ordered Rb2Ta1.75Nb0.25P2S11 (space group P2_1/m, no. 11); ML-r²SCAN+rVV10 shifted to the HSE06 gap; direct absorption at 589 nm: 0.1 per μm
Ba4Eu2U2Mn4O19 (space group P2_1/c, no. 14); ML-r²SCAN+U; distance to the next conduction band of its spin: 0.00 eV
SnMnY2S5 (space group Pna2_1, no. 33); ML-r²SCAN+U+rVV10; largest atomic moment: 4.3 μB
LiZrTaIn2Ga (space group Cmce, no. 64); ML-r²SCAN; permittivity at 633 nm (ε2): 21.1
CdCu2Ge4Rh2S7 (space group Pmn2_1, no. 31); ML-r²SCAN; gap slope with pressure: 11 meV/GPa
BaSbRuAs2 (space group I-4m2, no. 119); ML-r²SCAN; lowest plasmon: 13.4 eV
CaAs2O4 (space group P2_1/c, no. 14); ML-r²SCAN+rVV10; density: 4.03 g/cm³
La2CrSbO7 (space group P-3m1, no. 164); ML-r²SCAN+U; formation energy with spin-orbit coupling: -2.93 eV/atom